Surrogate-model predictions for known or invented materials (not calculations)

According to ML-HSE06 hybrid DFT, Ag₂NO₃Cl [Pnma, no. 62] has a predicted bandgap of 3.35 eV. At the ML-HSE06 hybrid DFT level, NaLi2VSe4 [P-42m] shows a predicted bandgap of 2.25 eV. At the ML-HSE06 hybrid DFT level, AcNb7O19 [P1] shows a predicted bandgap of 3.51 eV. At the ML-HSE06 hybrid DFT level, Sr₂CdB₂O₆ [C2/m, no. 12] shows a predicted bandgap of 4.89 eV. According to ML-HSE06 hybrid DFT, potassium heptafluorotantalate [Pnma, no. 62] has a predicted bandgap of 7.95 eV. According to ML-HSE06 hybrid DFT, TlY2BiO7 [P-1] has a predicted bandgap of 2.31 eV. At the ML-GW (G0W0 from r²SCAN) level, Sb2OF8 [C2/c] shows a predicted bandgap of 7.15 eV. At the ML-HSE06 hybrid DFT level, Ta₂Ca₄O₉ [P2₁/c, no. 14] shows a predicted bandgap of 5.60 eV. At the ML-HSE06 hybrid DFT level, Nb₆GeRh₃Cl₂₀O₉F [Cm, no. 8] shows a predicted bandgap of 2.15 eV. According to ML-HSE06+D3, ZrTeS4 [P2/m] has a predicted bandgap of 1.41 eV. At the ML-HSE06 hybrid DFT level, Al₈Sc₄B₃N₁₅ [I4₁md, no. 109] shows a predicted bandgap of 2.36 eV. According to ML-HSE06 hybrid DFT, Ra2SrWO6 [I-42m] has a predicted bandgap of 4.40 eV.